According to ML-r2SCAN+U, nickel cadmium oxide (NiCdO2) (No. 194) has an average linear thermal expansion coefficient at 300 K of 10.1 10⁻⁶/K.

At the ML-r²SCAN level, lanthanum cobalt technetium antimonide (La3Co4TcSb7) (No. 164) shows an average linear thermal expansion coefficient at 300 K of 11.9 10⁻⁶/K.